Rough figures, taken from calculations and perturbed at random.

Turning to the second variant of the Σ7(123) boundary in molybdenum with one carbon atom in interstice 1 and another substituting for the host atom at the crowded site, the approximate r2SCAN (VASP, on a learned potential's structure, cutoff ev: 450, mesh ang: 32, semicore: True) energy of segregation per defect amounts to about -2.00 eV.
For the cubic MgS (100)/cubic Ge (100) interface, we find the approximate r2SCAN+rVV10 work of separation (WoS) to be 0.88 J m⁻².
For the Mo Σ5(310) GB with S inserted into cavity 1, we find the approximate r2SCAN meta-GGA energy of segregation per defect to be about -2.77 eV.
Approximate r2SCAN meta-GGA puts the lowest calculated energy vs. the NN pair (charge -3, separation 4.77 Å) for F on O's site next to a vacancy of Hf in monoclinic HfO2 (P21/c) at about 0.88 eV.
Approximate HSE06 hybrid DFT puts the pairing energy (isolated defects minus complex) for neutral pair from neutral constituents for a tin–tin defect pair (Sn<sub>Zn</sub>–Sn<sub>Zn</sub>) in wurtzite zinc oxide (P6<sub>3</sub>mc) at -0.07 eV.
Result for R3m BaTiO3(11-20) on P21/c Ba3As14(010), approximate r2SCAN+rVV10 level, work of separation (WoS): about 0.4 J m⁻².
Within approximate r2SCAN meta-GGA, the (+2/+1) CTL above the VBM for a tantalum–silicon defect pair (Ta<sub>Hf</sub>–Si<sub>Hf</sub>) in ferroelectric orthorhombic hafnia comes to about 0.07 eV.
Approximate r2SCAN+rVV10 with HSE06 band edges puts the conduction band step from CuAlO<sub>2</sub> to Bi<sub>2</sub>O<sub>3</sub> for monoclinic Bi<sub>2</sub>O<sub>3</sub> (010) on rhombohedral CuAlO<sub>2</sub> (01-12) at 0.0 eV.
In the case of Sn substituting for Ge or Si at the Ge/Si(001) heterointerface (1.69×10¹⁴/cm²), the band alignment shift δ(E_Ge − E_Si) from approximate HSE06 hybrid DFT is about -0.01 eV.
For the unrelaxed separation energy per unit area for single-layer BiOCl in contact with HfSiS, the approximate r2SCAN+rVV10 value is about 0.76 J m⁻².
